Surrogate-model predictions

| compound | space group | case | theory | remark | result |
|---|---|---|---|---|---|
| monoclinic HfO2 | - | N on O's site next to interstitial Na | surrogate HSE06 | shallow levels aren't counted | CBM-referenced depth of ε(+5/+3) 4.47 eV |
| sapphire (Al2O3) | - | Si_Al substitution beside substitutional silicon on the aluminum sublattice | ML-predicted HSE06 | shallow levels aren't counted | transition level below conduction band (+2/0) 1.82 eV |
| 4H-SiC | - | Pd on the Si sublattice with one Se atom in place of a host Si atom as its nearest neighbour | surrogate HSE06 | shallow levels aren't counted | transition level below conduction band (+2/+1) 2.85 eV |
| wurtzite GaN | P63mc | F on the N sublattice as a nearest neighbour of Ti at a site normally held by Ga | estimated HSE06 | shallow levels aren't counted | transition level below conduction band (+3/+2) 1.74 eV |